Surrogate-model predictions

Ca substituting for Zr as a nearest neighbour of the Se_O substitutional defect in baddeleyite (ZrO2) was studied in ML-estimated HSE06, where its defect-pair binding energy for Ca_Zr(0) + Se_O(+2) → Ca_Zr–Se_O(+2) equals 2.02 eV. Lu on Ga's site next to Se on O's site in β-Ga2O3 was studied in ML-predicted HSE06, where its Fermi-level-dependent binding energy at the conduction band's bottom equals -0.3 eV. A complex of a Be_Zr substitution and rhenium substituting for hafnium in HfZrO4 (Pc) (an ordered alloy) was studied in ML-HSE06 (remark: shallow levels aren't counted), where its transition level above valence band (-2/-3) equals 4.83 eV. Within surrogate HSE06, the 1NN complex of the Li_i defect with the O monovacancy in α-quartz SiO2 (remark: shallow levels aren't counted) is found to have a transition level above valence band (+1/0) of 5.91 eV. Within surrogate HSE06, Ga at a site normally held by Si paired with the N monovacancy at nearest-neighbour distance in β-Si3N4 (P63/m) is found to have an equilibrium binding energy at the conduction band's bottom of -1.05 eV. Within ML-predicted HSE06, Fe on the Hf sublattice immediately neighbouring S occupying one O site in HfSiO4 (I41/amd) is found to have a binding energy for all-neutral constituents of 1.69 eV. Within estimated HSE06, the first-neighbour pair formed by interstitial N and P substituting for Ge in zinc-blende SiGe (an ordered alloy) is found to have a binding energy (attraction positive) for P_Ge(+1) + N_i(-1) → P_Ge–N_i(0) of 0.89 eV. A complex of substitutional Al on the Hf sublattice and a N_i interstitial in monoclinic HfO2 was studied in estimated HSE06 (remark: shallow levels aren't counted), where its transition level below conduction band (-2/-4) equals 1.69 eV. Within estimated HSE06, Cu substituting for B directly beside a single C atom replacing B in bulk hexagonal BN (remark: shallow levels aren't counted) is found to have a depth of the 0/-1 level below the CBM of 3.34 eV. Interstitial Mn beside an extra, interstitial Li atom in zinc-blende BAs was studied in ML-HSE06 (remark: shallow levels aren't counted), where its depth of the +1/0 level below the CBM equals 0.18 eV. The nearest-neighbour pair of substitutional Ti on the Ga site and a vacancy left by a missing As atom in zinc-blende GaAs was studied in ML-HSE06 (remark: shallow levels aren't counted), where its ε(+1/0) referenced to the valence band edge equals 0.54 eV. Zr migration by the vacancy mechanism in TaN (P-6m2) (WC-type, on N's site, paired with a vacancy of N) was studied in ML-estimated r2SCAN, where its migration barrier equals 4.83 eV. Within surrogate HSE06, the Se_O-Si_O complex in alpha-Al2O3 is found to have an association energy for Se_O(0) + Si_O(+2) → Se_O–Si_O(+2) of 1.77 eV. Within ML-predicted r2SCAN, Ba_i in the +2 charge state in SrTiO3 (I4/mcm) (tetragonal) is found to have a rate-limiting migration barrier of 1.73 eV. Within ML-HSE06, a vacancy left by a missing N atom next to Be occupying one Si site in orthorhombic Si2N2O is found to have a binding energy of the complex formed via Be_Si(-2) + v_N(+1) → Be_Si–v_N(-1) of 3.44 eV. A nearest-neighbor pair of W in place of one In atom and Ca at an In site in cubic In2O3 was studied in surrogate HSE06, where its binding energy of the pair in charge state +2 equals 1.35 eV. Interstitial Na beside an extra, interstitial Cr atom in diamond was studied in ML-HSE06, where its neutral-state association energy equals 3.03 eV. Within ML-r2SCAN, Zn_i in charge state 0 in SiC (F-43m) (3C) is found to have a migration barrier of 1.53 eV. Pt interstitial [+2] in Sc2O3 (bixbyite) was studied in ML-predicted r2SCAN, where its hopping barrier for long-range diffusion equals 1.83 eV. The P-on-Si substitution directly beside H at an interstitial site in diamond cubic Si was studied in ML-estimated HSE06, where its energy lowering upon pairing, P_Si(+1) + H_i(-1) → P_Si–H_i(0) equals 0.95 eV. Within ML-HSE06, a complex of substitutional Sb on the Ca sublattice and Si substituting for Ca in CaF2 (Fm-3m) (remark: shallow levels aren't counted) is found to have an energy of the +1/-1 transition above the valence band top of 6.51 eV. Within ML-predicted r2SCAN, Pd_i^+1 in garnet Y3Al5O12 is found to have a diffusion barrier of 0.5 eV. Zinc substituting for lanthanum beside boron substituting for lanthanum in hexagonal La2O3 was studied in surrogate HSE06, where its fixed-charge binding energy for B_La(+1) + Zn_La(0) → B_La–Zn_La(+1) equals 0.78 eV. Within ML-estimated HSE06, the Ni interstitial in the +1 charge state in GaP (F-43m) (zinc-blende) is found to have an energy barrier for diffusion (excluding formation) of 0.37 eV. Within ML-HSE06, one La atom in place of a host Ga atom immediately neighbouring F at an interstitial site in wurtzite GaN is found to have a binding energy with the Fermi level at the valence band's top of 0.5 eV. Within estimated HSE06, Mo on Al's site next to Sn on Al's site in wurtzite AlN (P63mc) (remark: shallow levels aren't counted) is found to have a +1/0 level, VBM-referenced of 4 eV. The nearest-neighbour configuration of interstitial F and the B_Ge substitutional defect in diamond-cubic Ge was studied in ML-HSE06, where its neutral complex dissociation energy equals 0.96 eV. Within ML-estimated HSE, Cl on As's site next to interstitial vanadium (V, which isn't a vacancy) in zinc-blende AlAs (F-43m) is found to have an E_b for neutral pair from neutral constituents (isolated defects minus complex) of 0.88 eV. Within ML-HSE06, substitutional lithium on the zirconium sublattice paired with nitrogen replacing an oxygen atom in zircon (ZrSiO4) (remark: shallow levels aren't counted) is found to have a E(-3/-4) − E_VBM of 4.06 eV. La_Ni bound to a nearest-neighbour Ni vacancy in orthorhombic NiSi was studied in ML-estimated r2SCAN, where its hopping barrier for long-range diffusion equals 2.76 eV. The Hf_Zn-Ta_Zn complex in wurtzite ZnO was studied in estimated HSE06 (remark: shallow levels aren't counted), where its +5/+4 thermodynamic level (from VBM) equals 1.24 eV. A fluorine atom at an interstitial site next to a potassium interstitial in cuprite Cu2O was studied in ML-estimated HSE06, where its energy released by the reaction F_i(-1) + K_i(+1) → F_i–K_i(0) equals 0.9 eV.